Compound, Symmetry, Case, Functional, Barrier height for migration [eV]
orthorhombic Ni5Ge, Cmmm, "Ge vacancy diffusion, path: the easiest", ML-r2SCAN on a learned potential's paths, 1.48
monoclinic ScSbO4, C2/m, "O vacancy diffusion, ion charge: -2, path: the easiest", ML-HSE06 on a learned potential's paths, 0.94
orthorhombic Si21NiAg7Pd6Pt9, C222, "Si interstitial migration, path: the easiest", ML-r2SCAN on a learned potential's paths, 0.85
monoclinic K2SeO3, P2_1/c, "K interstitial migration, ion charge: 1, path: the easiest", ML-r2SCAN on a learned potential's paths, 0.18
rhombohedral La3SmO6, R-3, "O interstitial migration, ion charge: -2, path: the easiest", ML-r2SCAN on a learned potential's paths, 1.17
KCaP3O9, Pnma, "O migration by the vacancy mechanism, charge: -2, path: the easiest", ML-HSE06 on a learned potential's paths, 0.70
monoclinic Ra7SrSi2Ge6O24, P2_1/c, "Ra vacancy diffusion, ion charge: 2, path: the easiest", ML-HSE06 on a learned potential's paths, 1.19
HfMn6Si6, P6/mmm, "Hf migration by the interstitial mechanism, path: the easiest", ML-r2SCAN on a learned potential's paths, 1.59